Machine-learning estimates, not calculations

* 4H-SiC (P63mc), Ca_Si-O_C pair: ML-estimated HSE06 energy gain upon Ca_Si(-2) + O_C(+2) → Ca_Si–O_C(0) 3.96 eV